Approximate values: calculated results with some random noise added.

System: the Al–Cd complex (Al_{Ga}–Cd_{Ga}) in wurtzite GaN; functional: approximate r2SCAN; ΔE relative to the closest pair (lowest found, q = -1, d = 4.5 Å): -0.09 eV.
Within approximate r2SCAN, the activation energy for diffusion for diffusion of Ti-site Re via Ti vacancies in hcp Ti comes to 2.69 eV.
The approximate HSE06 number for the transition level ε(8+/6+) measured down from the CBM of S on O's site next to a vacancy of O in monoclinic HfO2 (P21/c) (remark: S_O–v_O(+8) is lower with its parts further apart; S_O–v_O(+8) has rearranged away from the named sites; S_O–v_O(+8) may not be converged; S_O–v_O(+6) is lower with its parts further apart; S_O–v_O(+6) has rearranged away from the named sites; S_O–v_O(+6) may not be converged; the host may rearrange around S_O–v_O(+6); the host may rearrange around S_O–v_O(+8); a level of S_O–v_O may be missing) is 4.9 eV.
Within the approximate r2SCAN+rVV10 approximation, the unrelaxed W_sep for monolayer SnSe on Bi(0001) takes the value 0.02 J/m2.
In approximate HSE06, the transition level ε(−/3−) measured down from the CBM associated with the As–C complex (As_{Si}–C_{O}) in quartz (SiO₂) (P3₂21) (remark: As_Si–C_O(-3) has rearranged away from the named sites; the host may rearrange around As_Si–C_O(-3); As_Si–C_O(-3) may not be converged; As_Si–C_O can rearrange into a lower defect) is about 1.45 eV.
Based on approximate HSE06, the bulk-to-interface segregation energy ΔE_seg (Si₀.₅Ge₀.₅ bulk reference) for substitutional C on Ge or Si sites at the Si₀.₅Ge₀.₅/Si(111) interface (1.95×10¹⁴ cm⁻²) (remark: the alloy is an ordered stand-in) is estimated at -0.16 eV.
For CdPSe3 on MoS2 (remark: this method failed a lab check: barrier for holes), the valence band offset (bottom layer relative to the top layer) at the approximate r2SCAN+rVV10 with HSE06 band edges level of theory is -0.08 eV.
Method: approximate r2SCAN; property: segregation energy per defect; structure: a Σ3(112) grain boundary in W with H in hole 3 and Si for its tight atom; value: about -0.28 eV.
The metastable transition level ε(+/0) measured from the VBM obtained with approximate HSE06 for a vacancy of Ga next to interstitial H in β-Ga2O3 (C2/m) (remark: the host may rearrange around v_Ga–H_i(+1); v_Ga–H_i can rearrange into a lower defect) is about 1.4 eV.
